Estimated by a model fitted to DFT

crystal  functional  remark  interfacial work of separation [J/m2]
Hf(0001) on top of B-terminated Mo$_{2}$B(001) (CuAl2 type)  ML-predicted r²SCAN+rVV10  this method has passed no lab check, and failed one on pairs that react  4.78
LuRh$_{2}$(100) on a Hf(0001) substrate  ML-predicted r²SCAN+rVV10  -  4.58
PdSe$_{2}$(001) on a Ba$_{2}$ZnN$_{2}$(001) substrate  ML-predicted r²SCAN+rVV10  -  1
Pbam Ti9Se2(010) on Fm-3m ZrN(100)  ML-predicted r²SCAN+rVV10  -  1.99
SnO(001) on a SrSb$_{2}$O$_{6}$(10$\bar{1}$2) substrate  ML-predicted r²SCAN+rVV10  -  0.69
PdCoO$_{2}$(01$\bar{1}$2) on a Te(10$\bar{1}$0) substrate  ML-predicted r²SCAN+rVV10  this method failed a lab check: work of separation  0.8
Ce(001) on top of Ta$_{2}$O$_{5}$(110) (B-type pentoxide type)  ML-predicted r²SCAN+rVV10  this method failed a lab check: a work of adhesion's change between two substrates  2.3
Dy(10$\bar{1}$0) on an YZn(100) substrate  ML-predicted r²SCAN+rVV10  -  2.47
HfTe$_{2}$(0001) on a SnSe$_{2}$(0001) substrate  ML-predicted r²SCAN+rVV10  this method failed a lab check: work of separation  0.32
Im-3m W(110) on R-3c Ga2O3(01-12)  ML-predicted r²SCAN+rVV10  this method failed a lab check: work of separation  2.69
LaS(100) on a Li$_{2}$PdO$_{2}$(001) substrate  ML-predicted r²SCAN+rVV10  this method failed a lab check: work of separation  0.98
YSi(001) on a NbBO$_{4}$(100) substrate  ML-predicted r²SCAN+rVV10  this method failed a lab check: work of separation  2.19